## MgSe/Ga$_{0.25}$In$_{0.75}$P, strained to GaAs (110)
ML-HSE06 + SOC results
remark: this method failed a lab check
barrier height for holes going from MgSe to In$_{0.75}$Ga$_{0.25}$P: -1.4 eV

## Gd$_{2}$GeCl$_{2}$ [P-3m1]
ML-r2SCAN+rVV10 results
ΔE$_{f}$: -1.9 eV atom⁻¹

## SrTiO$_{3}$/YLuO$_{3}$, strained to LaSc$_{0.5}$In$_{0.5}$O$_{3}$ (001)
an ML model of a dielectric-dependent hybrid + SOC results
remark: this method failed a lab check
barrier height for electrons going from SrTiO$_{3}$ to YLuO$_{3}$: 3.1 eV

## amorphous (Al$_{2}$O$_{3}$)$_{0.247}$(BaO)$_{0.373}$(HfO$_{2}$)$_{0.293}$(Y$_{2}$O$_{3}$)$_{0.087}$
ML-r2SCAN with HSE06's shift results
remark: a learned potential made the glass; this method failed a lab check
predicted Tauc gap: 5.5 eV

## FeRh$_{7}$ [Fm-3m]
ML-r2SCAN, quasi-harmonic to first order results
α$_{V}$/3 at room temperature (r2SCAN): 9 ×10⁻⁶ K⁻¹

## BaTeS$_{3}$ [P2$_{1}$/m], sulfur vacancy
ML-r2SCAN with HSE06 band edges results
remark: further charges may be stable
(0/-) acceptor level above the valence band: 1.6 eV

## Zn3Be4OP4 [R-3m]
ML-r2SCAN meta-GGA results
shear modulus G: 49 GPa

## Sm$_{3}$ZrTi$_{2}$Ni$_{2}$Ge [P-4]
ML-r2SCAN meta-GGA results
shear modulus G: 34 GPa

## RuAl(110) on B2O3(01−11) (trigonal boria structure)
ML-r2SCAN+rVV10 results
remark: this method failed a lab check
work of separation: 0.5 J/m2

## NaBa$_{3}$SrSiS$_{4}$ [I-4], (103) slab
ML-r2SCAN meta-GGA results
surface formation energy: 0.4 J/m2

## PbGe$_{0.5}$Hf$_{0.5}$O$_{3}$/Ba$_{0.5}$Pb$_{0.5}$Hf$_{0.75}$Ti$_{0.25}$O$_{3}$, strained to BiScO$_{3}$ (001)
an ML model of a dielectric-dependent hybrid + SOC results
remark: this method failed a lab check
barrier height for electrons going from PbHf$_{0.5}$Ge$_{0.5}$O$_{3}$ to Ba$_{0.5}$Pb$_{0.5}$Hf$_{0.75}$Ti$_{0.25}$O$_{3}$: 0.2 eV

## Th$_{4}$Mn$_{6}$Zn$_{7}$Au$_{5}$ [P6mm]
ML-r2SCAN meta-GGA results
predicted band gap: 0.0 eV

## SrLaAgSe$_{2}$S [Cmcm], zirconium-on-lanthanum substitution
ML-r2SCAN+rVV10 with HSE06 band edges results
remark: further charges may be stable
(0/-) acceptor level above the valence band: 2.2 eV

## bilayer LiReTe2F4
ML-r2SCAN+rVV10 results
remark: this method failed a lab check
work of separation: 0.32 J/m2

## Si$_{2}$Ga$_{3}$ [Fdd2], neutral silicon vacancy, Si-rich conditions
ML-r2SCAN meta-GGA results
defect formation enthalpy ΔH$_{f}$: 0.8 eV

## bilayer TaOsSe$_{4}$
ML-r2SCAN+rVV10 results
remark: this method failed a lab check
work of separation: 0.36 J/m2

## TiP4O12 [Pbcn], (110) surface, from the bulk band edges
ML-HSE06 hybrid DFT results
E$_{vac}$ − E$_{VBM}$: 10.9 eV

## SiO2 (10-10) [P3_221]/Ag2BaSnSe4 (001) [I222] junction, lattice match 4
ML-r2SCAN+rVV10 results
remark: this method failed a lab check
work of separation: 1.5 J/m2

## Tl$_{3}$IBrF [P2$_{1}$/m]
ML-r2SCAN+rVV10 results
m$_{e}$*: 0.4 m₀

## YCdInS$_{4}$ [Imma]
ML-r2SCAN meta-GGA results
shear modulus G: 23 GPa

## Fe$_{10}$Ni$_{3}$SO$_{23}$ [Pm]
ML-r2SCAN+U results
remark: without LO-TO splitting
highest-frequency Γ mode without LO–TO splitting: 837 cm⁻¹

## LaYO$_{3}$ (110) covered by NdScO$_{3}$ (101), lattice match 2
ML-r2SCAN+rVV10 with HSE06 band edges results
remark: 4f levels left out
barrier height for holes going from NdScO$_{3}$ to LaYO$_{3}$: -0.2 eV

## La$_{7}$Ta [Fm-3m]
ML-DFT-LDA results
ΔE$_{f}$: 0.1 eV atom⁻¹

## RbBi(CO3)2 [P21], I on O's site
ML-DD-RSH-CAM results
remark: further charges may be stable
(+/0) donor level above the valence band: 4.7 eV